Estimates, from a fitted model

ML-estimated thermal conductivity κ [W m⁻¹ K⁻¹]
Ti2S2Sb is 5.4
Rb7Te3Br19 is 0.455
GeMn4P12 is 8.8
Nb2P7Ru12 is 7.2
CuH8WO8 is 2.07
Zr-Ru-Pt-Bi compound Zr8Ru4Pt3Bi4 is 3.30
zirconium yttrium oxide Zr0.44Y0.56O1.926 is 2.49
Ho2FeSe2F5 is 2.25